| compound | space group | theory | remark | result |
|---|---|---|---|---|
| hexagonal WRe4C2Cu | P-6m2, hexagonal | ML-r²SCAN | - | bulk elastic modulus 341 GPa |
| hexagonal LiNbS2 | P63/mmc, hexagonal | ML-r²SCAN | - | electron effective mass m* 0.67 m_e |
| tetragonal CsKHfCl4F2 | I4/mmm, tetragonal | ML-r2SCAN+rVV10 | - | estimated energy gap 4.96 eV |
| non-crystalline Bi0.61Ta0.35Ba0.04O1.83 | - | ML-r²SCAN | a learned potential made the glass | static k value 25.8 |